However they are worded, all statements below give machine-learned estimates of the named method's results, not calculations or measurements. Some random noise has been added.

[estimated HSE06] The defect-pair binding energy for the nearest-neighbour pair of a single Zr atom replacing La and the In_La substitutional defect in hexagonal La2O3 (remark: all defects neutral) is 0.9 eV.
Estimated HSE06 predicts the neutral-pair binding energy for the nearest-neighbour configuration of the Ni-on-Si substitution and Zr at a site normally held by Si in SiGe (F-43m) to be 1.28 eV.
Estimated r2SCAN segregation energy (final minus initial energy as the dopant leaves the semiconductor interior for the best interface site) for the B interstitial at the Si(001) face beneath a layer of Ca5Ge3 (relaxed from COD 1525750) (remark: an idealized interface): -2.9 eV.
The binding energy (cost of moving the two defects far apart, all species neutral) that estimated HSE06 assigns to GaSb (F-43m) in which a single Ga vacancy has captured an interstitial Cu atom is 2.3 eV.
This section concerns a single Cl interstitial where ScGe meets Si(001) (remark: an idealized interface), whose best-site segregation energy (interface minus semiconductor interior) in estimated r2SCAN is -3.9 eV.
What does estimated HSE06 give for the neutral-pair binding energy (positive when the pair is more stable than its separate neutral parts) of a defect pair in GaAs with the S-on-As substitution next to Te at a site normally held by As? 0.3 eV.
The binding energy (separated minus paired, all defects neutral) obtained with estimated HSE06 for the nearest-neighbour pair of one S atom in an interstitial position and a single Pt interstitial in SiGe is 0.9 eV.
Next is the dopant-decorated vacancy S3V in silicon with an extra N atom between lattice sites attached, where estimated HSE06 puts the neutral-interstitial binding energy at 1.49 eV.
Estimated HSE06 predicts the defect-defect binding energy for B substituting for Ge directly beside one H atom in place of a host Si atom in SiGe (remark: all defects neutral) to be 0.0 eV.
